{"compound": "neodymium nickel phosphide NdNi2P2", "space_group": "P4/nmm, #129", "system": "(001) surface", "method": "ML-RPBE", "E_ads(O) from RPBE [eV]": -1.07}